Estimates, from a fitted model

For each compound: ML-estimated index of refraction; ML-estimated thermal conductivity [W/(cm K)]; ML-estimated Debye temperature [kelvin]; ML-estimated modulus of compression [GPa]; ML-estimated mean atomic volume [Å³]
ZrPb0.3Ba0.7F6: 1.56 0.0100 254 41.6 14.67